# Predictions of a model fitted to DFT for real and hypothetical materials

[ML-r2SCAN+rVV10 with HSE06 band edges] tetragonal TaAs(001) on a cubic BAs(110) substrate (remark: this method failed a lab check): n-type barrier height = 1.43 eV
[ML-r²SCAN] H impurity in Pd at T = 850 K: grain boundary segregation free energy = -0.10 eV
[ML-r²SCAN] tetragonal La2GeAgSc2O2 (P-4m2, #115), neutral La-site vacancy, La-rich: E_f = 2.07 eV
[ML-r2SCAN+U and HSE06] rhombohedral Ba2SrP2O8 (R-3m, #166): optical permittivity ε_opt = 2.96
[ML-r²SCAN] orthorhombic SnZnK2 (Cmcm, #63), temperature: 300: κ_L (avg., isotopically pure, 300 K, r2SCAN-BTE) = 0.89 W/mK
[ML-r2SCAN+rVV10] orthorhombic SnPb2BaPo2Te2(100) surface (Pmmm, #47): surface formation energy = 0.37 J m⁻²
[ML-r2SCAN with hybrid band edges] 1L-MoSe2 with an a-Ge0.5Ti0.5O1.71N0.19 overlayer (remark: a learned potential made the glass; this method failed a lab check): conduction band offset (barrier for electrons) = 0.47 eV
[ML-r2SCAN+rVV10] ScMo2Co3Ge3 (Imm2): bulk modulus K = 196 GPa
[ML-HSE] amorphous As25Sb10Te65 (remark: a learned potential made the glass): estimated electronic band gap ignoring tail states = 1.23 eV
[ML-r²SCAN] Ca2Ac2O2Se3 (C2/m), (001) surface, from the bulk band edges: ionization potential = 4.88 eV
[ML-r²SCAN] orthorhombic SnHf2Si(001) surface (Pmma, #51): surface formation energy = 0.53 J m⁻²
[ML-r²SCAN] orthorhombic TaNa3Se2S2 (Cmm2, #35): optical permittivity ε_opt = 3.66
[ML-HSE] Mn6CuTe4I6Br (P21/m): estimated energy band gap = 1.43 eV
[ML-r²SCAN] hexagonal ScLiO2 (P63/mmc, #194): electronic contribution to the dielectric constant from r2SCAN = 3.84
[ML-r²SCAN] Ba2Pd3 (Cmcm): plasma frequency ω_p = 1.92 eV
[ML-r2SCAN+rVV10] trigonal MgSr3As6O18I2 (P3, #143): hole effective mass = 2.19 m_0
[ML-r2SCAN with HSE06's shift] amorphous La80Ge11Ba9 oxide (remark: a learned potential made the glass; this method failed a lab check): estimated Tauc-plot optical bandgap = 4.86 eV
[ML-HSE] Ba2CrPaS6 (P21/c), Pa vacancy (remark: further charges may be stable): charge-state transition level (0/-1) referenced to the VBM = 1.13 eV
[ML-r²SCAN] CaZn2Al2 (I4/mmm), Al and Zn on each other's sites, charge: 0: swap energy ΔE_swap for two nearby atoms = 0.09 eV
[an ML model of a dielectric-dependent hybrid + SOC] β-Al0.75In0.5Ga0.75O3/β-Al1.25In0.5Ga0.25O3 heterojunction, coherently strained to (001)-oriented β-Al1.5In0.25Ga0.25O3 (remark: this method failed a lab check): conduction band offset (β-Al1.25In0.5Ga0.25O3 relative to β-Al0.75In0.5Ga0.75O3) = 0.43 eV
[ML-r2SCAN+rVV10] orthorhombic In3Au7Pt8(331) surface (Cmmm, #65): workfunction = 5.13 eV
[ML-r2SCAN+rVV10 with HSE06 band edges] 1L-GaTe in contact with VS2 (remark: this method failed a lab check): n-type barrier height = 1.61 eV
[ML-r2SCAN+rVV10 with HSE06 band edges] cubic ZnS(110) on top of trigonal SrMg2N2(10-11): valence band offset (ZnS relative to SrMg2N2) = -1.21 eV
[ML-r2SCAN+rVV10 with HSE06 band edges] monoclinic BaTeSe2 (Pm, #6), Te-site vacancy, in the growth that favours it most (remark: further charges may be stable): formation energy with the Fermi level at midgap = 0.82 eV
[ML-r²SCAN] monoclinic NCl (P21/c, #14): bulk modulus K = 8.0 GPa
[ML-r²SCAN] hexagonal PdCa2Ge3 (P6/mmm, #191), neutral Ge-site vacancy, Ge-rich: E_f = 1.97 eV
[an ML model of a learned potential] amorphous Si42Al24Ta19La15 oxide: density (d) = 4.09 g/cc
[ML-HSE] rhombohedral YFrSe2 (R-3m, #166), Y-site vacancy (remark: further charges may be stable): charge-state transition level (0/-1) referenced to the VBM = 0.73 eV
[ML-r2SCAN+rVV10 and HSE06] Tl3Ge2Br7 (I4/mmm): static k value = 60.2
[ML-r2SCAN+rVV10] triclinic C12H12FNO3 (P-1, #2): hole effective mass = 10.8 m_0
[ML-r²SCAN] rhombohedral GaC (R-3m, #166): bulk modulus K = 124 GPa
[ML-r²SCAN] tetragonal Pd4Co12Ga3Sc12Mg (I4/mmm, #139): bulk modulus K = 115 GPa